Estimates, from a fitted model

For each compound: ML-estimated energy gap [eV]; ML-estimated characteristic Debye temperature [K]; ML-estimated compression modulus [GPa]; ML-estimated highest Γ-point phonon frequency [cm⁻¹]; ML-estimated linear thermal expansion coefficient [10⁻⁶/K]
CdAg2SnSe4: 1.1 170 45 233 4.4
BeAs₂Sn: 1.2 350 70 548 6.4
In6AsP5: 1.2 290 66 328 4.8
CrInSe₃: 0.9 210 44 279 10
Zr₁.₅Si₁.₅N₄: 3.5 660 190 1011 4.9
Ta₂Tb₀.₉₉Eu₀.₀₁O₆: 3.8 430 180 860 6.8
Mg₂Al₀.₁₅Ga₀.₈₅AgSe₄: 2.5 230 53 336 5.8
KHfCu₀.₉Rb₀.₁S₃: 1.7 250 44 351 18